# Properties predicted by machine learning for real and hypothetical materials

ML-DFT-r2SCAN run on amorphous Hf49Al27Sr24 oxide (remark: a learned potential made the glass) finished: low-frequency dielectric constant = 14.2
ML-DFT-r2SCAN run on Hf1 P4 Pd6 Zr1 (P21/m) finished: predicted bandgap = 0.00 eV
ML-DD-RSH-CAM run on S4 Sc2 Sn1 (Cmcm), Sc vacancy (remark: further charges may be stable) finished: (0/−1) charge transition level above the VBM = 0.04 eV
ML-DFT-r2SCAN run on ReFe7Ir24 (I4/mmm), neutral Ir vacancy, Ir-rich finished: energy of formation = 1.57 eV
ML-r2SCAN+rVV10 run on amorphous Ge-Te-Se-Sb (24 at.% Te, 20 at.% Se and 19 at.% Sb, balance Ge) (remark: a learned potential made the glass) finished: energy of formation = 0.01 eV per atom
ML-DFT-HSE06 run on Cu9 Li6 Tb1 Te15 Zr3 (P3) finished: enthalpy of formation = -0.81 eV per atom
ML-r2SCAN+D4 run on Bi1 Ga1 In1 (R-3m) finished: enthalpy of formation = 0.07 eV per atom
ML-r2SCAN with hybrid band edges run on amorphous Hf2B2O7 on monolayer MoS2 (remark: a learned potential made the glass; this method failed a lab check) finished: conduction band offset (Hf2B2O7 minus MoS2) = 2.53 eV
ML-DFT-r2SCAN run on F7 In1 Mg1 Na2 (Pnma) finished: static dielectric constant ε_0 = 7.5
ML-r2SCAN with HSE06 band edges run on Au2SiSeS2 (Imm2), Si on Au's site (remark: further charges may be stable) finished: (+1/0) charge transition level above the VBM = 0.97 eV
ML-r2SCAN+rVV10 with HSE06 band edges run on SrBiO3(10-1) [P21/c]/Ba2ZrO4(001) [I4/mmm] finished: valence band discontinuity ΔE_v (positive if higher in SrBiO3) = 1.07 eV
ML-r2SCAN+rVV10 with HSE06 band edges run on Pt(001) on GeO2(101) (rutile structure) finished: E_c − E_F at the interface = 1.10 eV
ML-r2SCAN+rVV10 run on Al4 As3 P1 (Pmn21) finished: shear modulus G = 44.9 GPa
ML-r2SCAN and PBEsol+U run on Ag2 Cr2 Hf1 Se8 Zr1 (Imma) finished: static dielectric constant ε_0 = 23.4
ML-DFT-r2SCAN run on Ba3 Mg7 Pt4 (C2/m), Pt–Ba antisite pair, charge: 0 finished: swap energy ΔE_swap for two nearby atoms = 3.18 eV
ML-r2SCAN+rVV10 run on amorphous Zn78Sn12Sc10 oxide (remark: a learned potential made the glass) finished: modulus of elasticity in tension = 103 GPa